Rough figures, taken from calculations and perturbed at random.

In this work, the highest TS energy among impurity hops for vacancy-assisted diffusion of substitutional C on O sites in corundum Al<sub>2</sub>O<sub>3</sub> (R-3c, neutral charge state) at the approximate HSE level is 2.84 eV.
This section concerns the Ge–S complex (Ge<sub>Al</sub>–S<sub>N</sub>) in AlN, whose metastable (2+/+) charge transition level below the CBM in approximate HSE is 1.6 eV.
Approximate r²SCAN puts the dopant segregation energy (interface minus Si bulk) for Mg incorporated on Ge or Si sites at the boundary between the Si<sub>0.75</sub>Ge<sub>0.25</sub> layer and the underlying Si(001) (impurity sheet density 1.69×10¹⁴ cm⁻²) (remark: the alloy is an ordered stand-in) at -0.3 eV.
Note on interstitial Sn diffusion in GaP (neutral charge state): E<sub>mig</sub> for 3D diffusion with approximate HSE is 1.1 eV.
Going by approximate r2SCAN (VASP, on a learned potential's structure, mesh ang: 32), the segregation energy per defect for a Σ9(221) grain boundary in Ir with substitutional Cl at both the loose and tight sites should be -3.52 eV.
The table lists the approximate r2SCAN+rVV10 with HSE06 band edges CBO (SiH relative to SnSe<sub>2</sub>) for a SiH/SnSe<sub>2</sub> van der Waals heterostructure (remark: unreliable, as it has next to no gap) as 2.54 eV.
For SnS2 on CdI2, the CBO (SnS<sub>2</sub> relative to CdI<sub>2</sub>) expected from approximate r2SCAN+rVV10 with HSE06 band edges is about -1.10 eV.
What does approximate r²SCAN give for the migration energy along [0 0 1] of interstitial H diffusion in rutile GeO<sub>2</sub> (P4<sub>2</sub>/mnm, 1+ charge state)? about 0.65 eV.
Next is the Ca–Hf complex (Ca<sub>Zr</sub>–Hf<sub>Zr</sub>) in monoclinic ZrO<sub>2</sub> (P2<sub>1</sub>/c), where approximate HSE puts the metastable (−/2−) charge transition level below the CBM at 4.6 eV.
With approximate HSE, the association energy (Fermi energy at the conduction band edge, > 0 is attractive) for O on N's site next to a vacancy of N in h-BN (P63/mmc) (remark: O_N–v_N(+1) has rearranged away from the named sites; O_N–v_N can rearrange into a lower defect) is -1.9 eV.
The CBO (HfSe<sub>2</sub> relative to PtS<sub>2</sub>) for a HfSe<sub>2</sub>/PtS<sub>2</sub> van der Waals heterostructure, according to approximate r2SCAN+rVV10 with HSE06 band edges, is -0.2 eV.
As for the YPt<sub>2</sub>–Ge(111) interface (remark: this method failed its lab check), the hole Schottky barrier with approximate r2SCAN with HSE06 band edges comes out at -0.27 eV.
System: B-doped Pd at 450 K; functional: approximate r²SCAN; segregation energy at the most favourable site: -0.75 eV.
Entry for Bi in place of Ge or Si at the interface of Ge on Si(001) (0.84×10¹⁴ per cm²): approximate r²SCAN dopant segregation energy (interface minus Ge bulk) = -0.1 eV.
For vacancy-assisted diffusion of substitutional Sn on Ti sites in anatase TiO<sub>2</sub> (I4<sub>1</sub>/amd, 4- charge state) (remark: The r2SCAN search in 96 sites also met a path whose top is at only about 2.1 eV), the E<sub>mig</sub> for 3D diffusion at the approximate r²SCAN level of theory is about 2.48 eV.
The short answer is that the approximate PBE0 association energy ((N<sub>O</sub>-H<sub>i</sub>) (q = +4) formed from N<sub>O</sub> (q = +3) + H<sub>i</sub> (q = +1), > 0 is attractive) for the N–H complex (N<sub>O</sub>–H<sub>i</sub>) in rhombohedral perovskite AlLaO<sub>3</sub> is about -0.47 eV.
We consider the P–Sc complex (P<sub>C</sub>–Sc<sub>Si</sub>) in 4H-SiC, for which the approximate r²SCAN (+/0) charge transition level above the VBM is about -0.04 eV.
